Approximate values from a learned model for real and hypothetical materials

* trichromium silicide contact to 4H-SiC(0001): ML-r²SCAN with HSE06 band edges (remark: this method failed a lab check) electron barrier height 1.23 eV
* diyttrium carbide contact to SiGe(001): ML-r²SCAN with HSE06 band edges (remark: this method failed a lab check) electron barrier height 0.32 eV
* VPd2 contact to zinc oxide (10-10): ML-r²SCAN with HSE06 band edges (remark: this method failed a lab check) electron barrier height -0.15 eV
* YGe on 6H-SiC(0001): ML-r²SCAN with HSE06 band edges (remark: this method failed a lab check) electron barrier height 0.92 eV